Machine-learning estimates, not calculations

With estimated r²SCAN+rVV10, we obtain for a film of monoclinic HfO2(111) on orthorhombic YCuS2(100) a work of separation of 1.09 J m-2.

Calculations on Fd-3m LaRu2(110) on F-43m ScNiBi(110) with estimated r²SCAN+rVV10 (remark: this method failed a lab check: work of separation) yield a work of separation of 2.49 J m-2.

Calculations on a film of monoclinic HfSe3(001) on cubic BaF2(111) with estimated r²SCAN+rVV10 yield a work of separation of 0.28 J m-2.

Calculations on a film of cubic Mo3Ge(100) on cubic HfC(100) with estimated r²SCAN+rVV10 yield a work of separation of 2.78 J m-2.

Calculations on a film of fcc Ni(110) on fcc Co(100) with estimated r²SCAN+rVV10 yield a work of separation of 4.49 J m-2.

Calculations on a film of bcc Ta(100) on cubic KBr(100) with estimated r²SCAN+rVV10 (remark: this method failed a lab check: work of separation) yield a work of separation of 0.47 J m-2.

With estimated r²SCAN+rVV10, we obtain for a film of rhombohedral NaNO3(0001) on rhombohedral Ba3As2O8(0001) a work of separation of 0.3 J m-2.

Calculations on a film of β-Ta2N(0001) on bcc Na(111) with estimated r²SCAN+rVV10 yield a work of separation of 1.79 J m-2.

With estimated r²SCAN+rVV10, we obtain for a film of L10 NbIr(101) on β-Mg2V2O7(001) (remark: this method failed a lab check: work of separation) a work of separation of 1.66 J m-2.

With estimated r²SCAN+rVV10, we obtain for a film of bcc V(110) on cubic Pd16S7(110) a work of separation of 4.62 J m-2.

With estimated r²SCAN+rVV10, we obtain for a film of orthorhombic Sb2S3(100) on perovskite LaRhO3(100) a work of separation of 1.05 J m-2.

With estimated r²SCAN+rVV10, we obtain for a film of bcc Nb(100) on TiSi2(010) (Fddd) a work of separation of 4.02 J m-2.

With estimated r²SCAN+rVV10, we obtain for a film of cubic SiGe(110) on tetragonal WO3(001) a work of separation of 1.07 J m-2.

Calculations on a film of tetragonal ZrS(001) on CsCl-type SmRh(111) with estimated r²SCAN+rVV10 yield a work of separation of 1.67 J m-2.

Calculations on the Rh(001)/Ti2N(101) interface with estimated r²SCAN+rVV10 (remark: this method has passed no lab check, and failed one on pairs that react) yield a work of separation of 4.56 J m-2.

With estimated r²SCAN+rVV10, we obtain for a film of rhombohedral YOF(01-12) on cubic GaP(111)B a work of separation of 1.01 J m-2.

Calculations on a film of orthorhombic Bi2GeO5(100) on β-NaN3(01-12) with estimated r²SCAN+rVV10 yield a work of separation of 0.67 J m-2.

Calculations on P6/mmm YSi2(10-10) on P21/c MoO2(010) with estimated r²SCAN+rVV10 yield a work of separation of 1.94 J m-2.

Calculations on a film of fcc Pt(110) on cubic ScS(100) with estimated r²SCAN+rVV10 yield a work of separation of 3.21 J m-2.

With estimated r²SCAN+rVV10, we obtain for a film of tetragonal Hf2Si(211) on fcc Pd(100) a work of separation of 5.21 J m-2.

Calculations on a film of hcp Er(10-10) on hexagonal BN(0001) with estimated r²SCAN+rVV10 (remark: this method failed a lab check: work of separation) yield a work of separation of 0.65 J m-2.

With estimated r²SCAN+rVV10, we obtain for P-31c Ti3O(0001) on Pm-3m LaZn(111) a work of separation of 2.84 J m-2.

With estimated r²SCAN+rVV10, we obtain for a film of tetragonal BiOCl(001) on α-SrUO4(01-12) a work of separation of 0.29 J m-2.

With estimated r²SCAN+rVV10, we obtain for a film of orthorhombic Ba3P4(010) on cubic BP(100) a work of separation of 1.2 J m-2.

Calculations on a film of hexagonal MoTe2(0001) on post-perovskite CaPtO3(011) with estimated r²SCAN+rVV10 yield a work of separation of 0.63 J m-2.

With estimated r²SCAN+rVV10, we obtain for a film of hexagonal NbSe2(0001) on trigonal ZrTe2(0001) a work of separation of 0.31 J m-2.

With estimated r²SCAN+rVV10, we obtain for a film of SiO2(110) (I-42d) on tetragonal K2PdCl4(001) a work of separation of 0.51 J m-2.

Calculations on a film of tetragonal CuAu(110) on hexagonal Nb3Se4(10-10) with estimated r²SCAN+rVV10 yield a work of separation of 1.55 J m-2.

Calculations on a film of orthorhombic CoGe2(110) on trigonal SrSb2O6(11-20) with estimated r²SCAN+rVV10 (remark: this method failed a lab check: work of separation) yield a work of separation of 1.65 J m-2.

Calculations on a film of hexagonal MoN(11-20) on aragonite-type NdBO3(011) with estimated r²SCAN+rVV10 (remark: this method failed a lab check: work of separation) yield a work of separation of 1.95 J m-2.

Calculations on a film of cubic LaPt2(111) on cubic Rb2O(111) with estimated r²SCAN+rVV10 (remark: this method failed a lab check: work of separation) yield a work of separation of 1.39 J m-2.

With estimated r²SCAN+rVV10, we obtain for a film of hexagonal TaS2(0001) on tetragonal Dy2O2Te(101) (remark: this method failed a lab check: work of separation) a work of separation of 0.75 J m-2.